formula & method & remark & work per unit area to separate the interface into two free surfaces [J/m²] \\
\hline
film of NbRu(110) on SrAu$_{2}$O$_{4}$(101) & ML-r2SCAN+rVV10 & this method failed a lab check & 5.23 \\
film of lead(110) on silica(001) [P4$_{1}$2$_{1}$2] & ML-r2SCAN+rVV10 & this method failed a lab check & 1.26 \\